Estimates for ideal, clean interfaces

## SrBiO3(010)/cubic SrZrO3(110)
estimated r²SCAN+rVV10 results
interface separation energy: 2.5 J/m2

## I-4 Ni3P(110) on Fm-3m KCl(100)
estimated r²SCAN+rVV10 results
remark: this method failed a lab check: work of separation
interface separation energy: 0.44 J/m2

## trigonal La2O3(0001)/BaHI(001)
estimated r²SCAN+rVV10 results
interface separation energy: 0.3 J/m2

## Nb3Au(100)/Ca3BN3(110)
estimated r²SCAN+rVV10 results
remark: this method failed a lab check: work of separation
interface separation energy: 2.31 J/m2

## TiAl(110)/KBr(100)
estimated r²SCAN+rVV10 results
remark: this method failed a lab check: work of separation
interface separation energy: 0.3 J/m2

## FeP2(001)/InGaO3(0001)
estimated r²SCAN+rVV10 results
interface separation energy: 1.59 J/m2

## Co2FeAl(110)/Pd3Sn(110)
estimated r²SCAN+rVV10 results
interface separation energy: 3.75 J/m2

## Fm-3m LaH2(110) on I-42d ZnSiAs2(101)
estimated r²SCAN+rVV10 results
remark: this method failed a lab check: work of separation
interface separation energy: 1.54 J/m2

## MgAl2O4(100)/SnSe(010) (Cmcm)
estimated r²SCAN+rVV10 results
interface separation energy: 0.61 J/m2

## P42/m PdS(001) on Amm2 BaTiO3(100)
estimated r²SCAN+rVV10 results
interface separation energy: 1.04 J/m2

## YNi2(100)/Nb3Au(100)
estimated r²SCAN+rVV10 results
interface separation energy: 4.24 J/m2

## fcc Co(110)/NbAs2(001)
estimated r²SCAN+rVV10 results
interface separation energy: 3.41 J/m2

## ThOS(001)/SrP(10-10)
estimated r²SCAN+rVV10 results
interface separation energy: 0.87 J/m2

## BaNb4O6(001)/NdGa2(10-12)
estimated r²SCAN+rVV10 results
interface separation energy: 2.08 J/m2

## Cu2SiS3(010)/Sr2GeSe4(100)
estimated r²SCAN+rVV10 results
interface separation energy: 0.79 J/m2

## Nb2AlC(0001)/CuAu3(100)
estimated r²SCAN+rVV10 results
interface separation energy: 4.28 J/m2

## Pnnm PtGe2(010) on Pm-3m ScPd3(110)
estimated r²SCAN+rVV10 results
interface separation energy: 3.19 J/m2

## YSe(100)/Ta3N5(001)
estimated r²SCAN+rVV10 results
remark: this method failed a lab check: work of separation
interface separation energy: 1.55 J/m2

## Ca4As2O(001)/Te2SO7(110)
estimated r²SCAN+rVV10 results
interface separation energy: 1.2 J/m2

## Ga(010) deposited on Nb-terminated NbB2(0001)
estimated r²SCAN+rVV10 results
remark: this method has passed no lab check, and failed one on pairs that react
work of interfacial separation per unit area: 3.87 J/m2

## Re(0001) on SrO-ended SrTiO3(001) (cubic perovskite structure)
estimated r²SCAN+rVV10 results
remark: this method failed a lab check: a work of adhesion's change between two substrates
work of interfacial separation per unit area: 0.82 J/m2

## Zr3Al3C5(0001)/AcH2(111)
estimated r²SCAN+rVV10 results
interface separation energy: 1.53 J/m2

## Ru5Si3(010)/LuRh2(100)
estimated r²SCAN+rVV10 results
interface separation energy: 4.06 J/m2

## Fe(100)/ZnTe(100)
estimated r²SCAN+rVV10 results
remark: this method failed a lab check: work of separation
interface separation energy: 1.7 J/m2